ML estimates for known or invented materials (not first-principles results):

Compound & Symmetry & System & Method & Remark & Transition level ε(0/1-) measured from the VBM [eV] \\
\hline
NiBaO₂ & Cmcm & N_{O} & ML-r2SCAN with HSE06 band edges & further charges may be stable & 1.49 \\